A fitted model's guesses.

[ML-r2SCAN] Ca2Mg4P6O21 (Cm): estimated slope of Eg versus the natural logarithm of volume = -5.03 eV
[ML-r²SCAN+rVV10] Ba2InAlTe5 (Cmc2_1): estimated slope of Eg versus the natural logarithm of volume = 0.72 eV
[ML-r2SCAN] Ba6Si2S5O5 (C2): estimated slope of Eg versus the natural logarithm of volume = -0.09 eV
[ML-r2SCAN] Li2Gd(SO4)F3 (Cmce): estimated slope of Eg versus the natural logarithm of volume = -4.61 eV
[ML-r²SCAN+rVV10] Ba3In2Te6 (C2/c): estimated slope of Eg versus the natural logarithm of volume = 2.08 eV
[ML-r²SCAN+rVV10] RbYTe4 (P4/nbm): estimated slope of Eg versus the natural logarithm of volume = 0.83 eV
[ML-r²SCAN+rVV10] Cu10H8CoN6O4S2 (P-1): estimated slope of Eg versus the natural logarithm of volume = 0.16 eV
[ML-r²SCAN+rVV10] C20H28Ni2N4O10S2 (P-1): estimated slope of Eg versus the natural logarithm of volume = 0.99 eV
[ML-r²SCAN+rVV10] C10H8MnN6O4S2 (P-1): estimated slope of Eg versus the natural logarithm of volume = 0.95 eV
[ML-r2SCAN] Ca2Al5F19 (P-1): estimated slope of Eg versus the natural logarithm of volume = -5.28 eV
[ML-r2SCAN] LiGe2N3 (Cmc2_1): estimated slope of Eg versus the natural logarithm of volume = -6.63 eV
[ML-r2SCAN] RbC2O2Se5 (P-1): estimated slope of Eg versus the natural logarithm of volume = 1.41 eV
[ML-r²SCAN+rVV10] Mg2GaSbN4 (Pc): estimated slope of Eg versus the natural logarithm of volume = -4.92 eV
[ML-r2SCAN] LaAgO3 (Pbcm): estimated slope of Eg versus the natural logarithm of volume = -1.38 eV
[ML-r²SCAN+rVV10] BaGe2Te3 (P-3m1): estimated slope of Eg versus the natural logarithm of volume = 1.11 eV
[ML-r²SCAN+rVV10] LiLa2Ga2Cu3S8 (C222): estimated slope of Eg versus the natural logarithm of volume = 0.66 eV
[ML-r2SCAN] K3AlGe2O7 (C2/c): estimated slope of Eg versus the natural logarithm of volume = -3.33 eV
[ML-r2SCAN] CeAgS2 (P2_1/c): estimated slope of Eg versus the natural logarithm of volume = 1.79 eV
[ML-r2SCAN] La2LiInO5 (Cmc21): estimated slope of Eg versus the natural logarithm of volume = -3.10 eV
[ML-r2SCAN] SrYFeS4 (P-1): estimated slope of Eg versus the natural logarithm of volume = 1.44 eV
[ML-r2SCAN] Ge2MoO4 (Amm2): estimated slope of Eg versus the natural logarithm of volume = 1.54 eV
[ML-r2SCAN] MgCdSn2P4 (P-1): estimated slope of Eg versus the natural logarithm of volume = -5.05 eV
[ML-r2SCAN] CeTa7Sb8O32 (P-3): estimated slope of Eg versus the natural logarithm of volume = 2.90 eV
[ML-r2SCAN] MgBi2O4 (P4_2/mbc): estimated slope of Eg versus the natural logarithm of volume = 3.02 eV